A fitted model's guesses for real and hypothetical materials:

We ran ML-r2SCAN+rVV10 on amorphous Sn₁₉.₈Ga₆.₈W₅.₉O₆₇.₅ (remark: a learned potential made the glass) and found that its Young's modulus is 106 GPa. We ran ML-r²SCAN on CaAg2S2 (space group P-3m1) and found that its mean electron effective mass is 0.232 m_e. When amorphous germanium-carbon-tellurium-selenium (22 at.% Ge, 5 at.% C, 51 at.% Te and 22 at.% Se) is calculated with ML-r2SCAN+rVV10 (remark: a learned potential made the glass), the formation energy is -0.01 eV/atom. We ran ML-r2SCAN with HSE06's shift on amorphous Si₂₆.₄B₅.₁P₂.₄O₆₆.₂ (remark: a learned potential made the glass; this method failed a lab check) and found that its predicted Tauc gap is 8.13 eV. When cubic Cu (111) on Ca₃LaN (110) [Pm-3m], lattice match 2 is calculated with ML-r2SCAN+rVV10 with HSE06 band edges (remark: this method failed a lab check), the electron barrier is 0.68 eV. We ran ML-r²SCAN on the (111) surface of ZrAu (space group Pm-3m) and found that its work function is 3.66 eV. We ran ML-r²SCAN on Co2Si (space group P-3m1) and found that its predicted band gap is 0.00 eV. We ran ML-r2SCAN+rVV10 on amorphous Co38H34Hf8B20 at 2.623 g/cm³ (remark: a learned potential made the glass) and found that its formation energy is 0.12 eV/atom. When C4H7CdIN2OS2 (space group P21/c) is calculated with ML-r2SCAN and HSE06, the static dielectric constant is 5.31. We ran ML-RPBE on tetragonal In₂SiS(110) (space group #122) and found that its adsorption energy of S by RPBE is -0.43 eV. When orthorhombic Y₂ZnSi₃(110) (space group #70) is calculated with ML-r²SCAN, the surface energy is 1.06 J/m2. We ran ML-r2SCAN+rVV10 with HSE06 band edges on trigonal TiTe₂ (0001) on hexagonal MgS (11-20) (remark: this method failed a lab check) and found that its electron barrier is 2.87 eV. When the dilute limit of Cu doping in hexagonal zirconium (space group #191) is calculated with ML-r²SCAN, the heat of solution from its element is 0.56 eV. We ran ML-r2SCAN+rVV10 on monoclinic C₅H₈N₄OSe (space group #14) and found that its predicted band gap is 3.32 eV. We ran ML-r2SCAN with HSE06 band edges on a lithium atom occupying a beryllium lattice site (Li(Be)) in orthorhombic CdBeSe₂ (space group #33) (at the chemical potential limit most favorable to the defect) (remark: further charges may be stable) and found that its formation energy with Fermi level in mid gap is 0.01 eV. When the interface of Al₀.₈₇₅Ga₀.₁₂₅As with In₀.₃₁₂₅Al₀.₆₈₇₅As₀.₃₇₅P₀.₆₂₅ grown on GaAs(001) is calculated with ML-HSE06 with spin–orbit coupling (remark: this method failed a lab check), the electron barrier from the first layer into the second is -0.08 eV. We ran ML-r²SCAN on tetragonal Ag₄Zn₄Al (space group #139) and found that its bulk modulus is 104 GPa. When the interchange of one Zr atom and one S atom in monoclinic MgZr₂S₄ (space group #10) (charge: 0) is calculated with ML-r²SCAN, the energy to exchange two nearby atoms is 7.08 eV. We ran ML-HSE06 on orthorhombic Zn₂NbS₄F (space group #31) and found that its predicted band gap is 2.23 eV. When orthorhombic Ir₂CrGe₃(301) (space group #19) is calculated with ML-r²SCAN, the work function is 4.72 eV. We ran ML-r2SCAN+U on monoclinic SrCa₃La₃Lu₈InO₂₂ (space group #12) (remark: without LO-TO splitting) and found that its highest zone-center phonon frequency is 635 cm-1. We ran ML-r²SCAN on orthorhombic Pa₃Fe₂Al₃ (space group #63) and found that its bulk modulus is 96 GPa. We ran ML-r²SCAN on orthorhombic magnesium azide (space group #70) and found that its static dielectric constant is 5.53. We ran ML-r2SCAN+rVV10 on tetragonal KBiSn₂Te₄(001) (space group #123) and found that its surface energy is 0.31 J/m2. When trigonal BeAl₈ZnN₈(0001) (space group #164) is calculated with ML-r²SCAN, the work function is 4.04 eV. When Pd(001) on ZnF2(100) (rutile structure) is calculated with ML-r2SCAN+rVV10 with HSE06 band edges, the electron barrier is 1.88 eV. We ran ML-r2SCAN+rVV10 on trigonal Sr₇Hf₅O₂₁ (space group #164) and found that its predicted band gap is 3.06 eV. We ran ML-r2SCAN+rVV10 on the Rh (111)/SnO monolayer contact and found that its unrelaxed work of separation is 2.33 J/m². We ran ML-r2SCAN+U on orthorhombic cobalt(II,III) oxide (space group #65) (for T = 300 K) and found that its isotopically pure lattice thermal conductivity is 53 W/(m K). When Te vacancy in CsKTe (space group P4/nmm) is calculated with ML-HSE06 (remark: further charges may be stable), the transition level above valence band (+1/0) is 2.24 eV. We ran ML-HSE06 on an iron atom occupying a selenium lattice site (Fe(Se)) in orthorhombic Sb₂Se₂S (space group #62) (remark: further charges may be stable) and found that its transition level above valence band (+1/0) is 0.59 eV. We ran ML-r²SCAN on triclinic C₂₀H₁₄N₆PdS₄ (space group #2) and found that its static dielectric constant is 4.94.